Machine-learning estimates, not calculations

Compound  Symmetry  Case  Method  Result
wurtzite ZnO  -  F_O-Zn_i pair  ML-predicted HSE06  binding energy of the complex formed via F_O(+1) + Zn_i(+2) → F_O–Zn_i(+3) -1.17 eV
wurtzite GaN  P63mc  Ta on Ga's site next to a vacancy of Ga  estimated HSE06  binding energy (Fermi level at the valence band's top) 0.08 eV
zinc-blende InP  -  V_P vacancy beside Zr at an In site  ML-predicted HSE06  binding energy (positive if they attract) (Zr_In(+1) + v_P(+1) → Zr_In–v_P(+2)) -0.23 eV
monoclinic ZrO2  -  Ga on Zr's site next to Zn on Zr's site  surrogate HSE06  neutral complex dissociation energy 1.15 eV
C  Fd-3m  Au on C's site next to Sc on C's site  ML-HSE06  binding energy with the Fermi level at the conduction band's bottom 0.67 eV
germanium  -  Zn substituting for Ge next to a V_Ge vacancy  ML-HSE06  binding energy of the pair in charge state -1 1.28 eV
w-AlN  -  single B atom replacing Al directly beside O substituting for N  ML-HSE06  complex binding energy for total charge +1 0.73 eV
β-Ga2O3  -  As_Ga-Ta_Ga complex  surrogate HSE06  binding energy with pair and constituents neutral 0.3 eV
orthorhombic Si2N2O  -  Mn replacing a Si atom paired with a K interstitial  surrogate HSE06  binding energy of the pair in charge state -3 -0.19 eV
4H-SiC  -  complex of a vanadium-on-silicon substitution and a vanadium-on-silicon substitution  ML-predicted HSE06  E_b ((vanadium_{Si}-vanadium_{Si}) (q = -1) formed from vanadium_{Si} (q = -1) + vanadium_{Si} (q = 0), isolated defects minus complex) 0.41 eV
α-quartz SiO2  -  nearest-neighbour pair of Al at a site normally held by Si and a vacancy left by a missing Si atom  estimated HSE06  complex binding energy, Al_Si(-1) + v_Si(-1) → Al_Si–v_Si(-2) 0.69 eV
β-Si3N4  P63/m  first-neighbour pair formed by Te on the N sublattice and the H interstitial  ML-predicted HSE06  binding energy of the neutral pair 3.61 eV